Source of all values: a machine-learned model estimating the named method's output, not calculations or measurements. Some random noise has been added.

Our ML-predicted HSE estimate of the association energy (positive if bound) for neutral pair from neutral constituents for Mn on Zn's site next to S on Te's site in ZnTe (F-43m) is about 0.5 eV.
Evaluating the bulk-to-interface transfer energy (dopant energy at the best interface site minus that in the semiconductor) for the Li_i defect at the interface that Si(111) forms with Os (remark: an idealized interface) with ML-predicted r²SCAN gives about -0.2 eV.
Note on a single Mg3V defect in diamond-cubic Ge (Fd-3m) with a single Cu interstitial attached: interstitial trapping energy (energy before capture minus energy after, neutral charge states throughout) with ML-predicted HSE is about 2.2 eV.
According to ML-predicted HSE, the incremental binding energy (separate cluster and interstitial minus the combined complex, all neutral) for the complex formed when the Cu_i defect joins a vacant site bordered by two N in substitutional positions in diamond-cubic germanium (Fd-3m, No. 227) equals 2.9 eV.
At the ML-predicted r²SCAN level, the relaxed work of separation (cost per unit area of detaching the film, with the impurity on the more favourable face) for the Ta(110)/TiO2-terminated SrTiO3(001) boundary decorated with 5.9 atoms/nm² of B (remark: not checked against measurements) is 2.4 J/m².
Here the solute segregation energy (energy with the dopant at its preferred interface site less that with it in the semiconductor) for interstitial Zr sitting between the a-TiO2 film and the Ge(001) surface (remark: an idealized interface; a learned potential made the glass) is given by ML-predicted r²SCAN as about -6.42 eV.
